compound, space group, system, functional, remark, result
HfW2O8, P213, W on Hf's site, ML-r2SCAN with HSE06 band edges, further charges may be stable, trap level Et − Ev (+1/0) 3.50 eV
K2Li2ThS4, No. 12, at 300 K, ML-r2SCAN meta-GGA, -, lattice thermal conductivity κ_pure of isotopically pure material 2.03 W m-1 K-1